Output of a DFT surrogate for known or invented materials.

We ran ML-r²SCAN on amorphous SiMgON (34.1 at.% Si, 3.4 at.% Mg, 44.4 at.% O and 18.1 at.% N) (remark: a learned potential made the glass) and found that its estimated gap with tail states is 3.71 eV.
We ran ML-r²SCAN on amorphous SiO2/HfO2 with an oxide layer of 75% Sm and 25% Ti (remark: a learned potential made the glass; this method failed a lab check; the HfO2 is largely crystalline) and found that its threshold shift is -0.363 V.